A machine-learned model estimated all of the following values to approximate the stated functional; they are not calculations or measurements. Some random noise has been added.

In the ML-estimated HSE06 description of As on O's site next to Ba on Al's site in rhombohedral LaAlO3 (R-3c), the pair binding energy (neutral defects, > 0 is attractive) is 0.8 eV.
Within ML-estimated HSE06, the pair binding energy (neutral defects, positive means attraction) for Nb on Al's site next to interstitial Al in wurtzite AlN (P63mc) comes to -0.7 eV.
The ML-estimated HSE06 number for the complex binding energy (positive if bound) for neutral defects of an O–N defect pair (O$_\text{i}$–N$_\text{i}$) in theta-alumina is 2.8 eV.
Our ML-estimated HSE06 estimate of the binding energy for neutral defects (energy cost of separating the pair) for a Hf-for-Ti substitution adjacent to a Si-for-Sr substitution in tetragonal strontium titanium trioxide (I4/mcm) is 0.8 eV.
The ML-estimated HSE06 number for the association energy for neutral pair from neutral constituents (positive if bound) of the Si_Zn–Liᵢ complex in cubic zinc telluride is 0.8 eV.
Modelling Cl(As)-Cr(Al) in B3 AlAs with ML-estimated HSE06, one finds that the pair binding energy for neutral defects (positive = bound) is 0.11 eV.
According to ML-estimated HSE06, the E_bind for neutral defects (positive means attraction) for an arsenic–copper defect pair (As_Ca–Cu_Ca) in fluorite CaF2 equals 5.82 eV.
For a complex of an O vacancy and P incorporated on the La sublattice (VO–PLa) in A-lanthanum(III) oxide, ML-estimated HSE06 gives the association energy (neutral pair from neutral constituents, > 0 is attractive) as 0.50 eV.
Within ML-estimated HSE06, the pair binding energy for neutral defects (> 0 is attractive) for the (Bi_O–Cu_i) defect complex in C-type yttrium sesquioxide comes to about 3.9 eV.
What does ML-estimated HSE06 give for the pairing energy (energy cost of separating the pair) for neutral defects of Br on As's site next to Zn on Al's site in zinc-blende AlAs (F-43m)? 2.6 eV.
The ML-estimated HSE06 functional places the complex binding energy for neutral defects (positive if bound) for a Pt–vacancy defect pair (Pt_Ga–V_Ga) in GaSb (gallium antimonide) at 0.06 eV.
For the ruthenium adatom paired with chlorine at a site normally held by S at nearest-neighbour distance in 1L-WS2, we find the ML-estimated HSE06 pair dissociation energy (energy needed to split the neutral pair into isolated neutral defects) to be 1.1 eV.
For the association energy (isolated defects minus complex) for neutral defects of the Li-Ni pair (Li(Ti)–Ni(Sr)) in tetragonal SrTiO3 (No. 140), ML-estimated HSE06 yields 2.3 eV.
The Eb (positive means attraction) for neutral pair from neutral constituents obtained with ML-estimated HSE06 for a Va_N-Naᵢ pair in sinoite (disilicon dinitride oxide) is about 4.5 eV.
